Surrogate-model predictions for real and hypothetical materials (not simulated directly).

ML-HSE06+D3 run on SrCa2PH5 (R3m) finished: predicted band gap = 1.83 eV
ML-HSE06 run on monoclinic Si12H12O4 (P2_1) finished: predicted band gap = 3.25 eV
ML-HSE06 run on triclinic Li2Y2Mn9Cd4Te16 (P1) finished: predicted band gap = 1.80 eV
ML-HSE06 run on BaCuO2Br (Cmcm) finished: predicted band gap = 2.71 eV